Machine-learning estimates, not calculations

[ML-estimated HSE06] C (space group Fd-3m), interstitial F next to interstitial Na: binding energy E_b for p-type limit, E_F = E_v (positive if bound) = 1.62 eV
[estimated HSE06] wurtzite GaN (space group P63mc), Mo on Ga's site next to Zn on Ga's site (remark: shallow levels aren't counted): (+/0) CTL above the VBM = 1.99 eV